Machine-learning estimates for known or invented materials (not simulated directly):

Nb-ended Nb₂AlC (0001) (211 MAX type) with an Au (001) overlayer / ML-r2SCAN+rVV10 (remark: this method failed a lab check) / work of separation: 4.33 J/m²
cubic Hf₃Al₂GaN (No. 227) / ML-DFT (r2SCAN) / plasma frequency: 2.20 eV
tetragonal Zr₂₈Mn₇V₄N₂₄ (No. 123), (212) facet / ML-DFT (r2SCAN) / surface energy: 2.03 J/m²
Pt3Pb (P63/mmc) / ML-r2SCAN+rVV10 / predicted band gap: 0.00 eV